Estimates, from a fitted model

Columns: ML-estimated linear thermal expansion coefficient [10⁻⁶/K]; ML-estimated Young's modulus [GPa]; ML-estimated Debye temperature [K]; ML-estimated shear modulus [gigapascals]; ML-estimated polycrystalline bulk modulus [GPa]
Mg2LiBF8 | 15.5, 75, 480, 30.6, 62
monoclinic KHoW2O8 | 10.3, 101, 320, 39.9, 115
Pt2Gd2Se7 (Fd-3m, no. 227) | 11.6, 73, 220, 29.6, 69